Surrogate-model predictions

{"formula": "SiC", "case": "interstitial Fe atoms with charge +3, 3C", "xc": "estimated HSE06", "activation energy for migration [eV]": 3.1}